Machine-learning estimates, not calculations

| Crystal | Case | Theory | Complex binding energy for neutral defects (positive = bound) [eV] |
|---|---|---|---|
| α-GaN | complex formed by La on the Ga site and O on the N site | estimated HSE06 | 0.56 |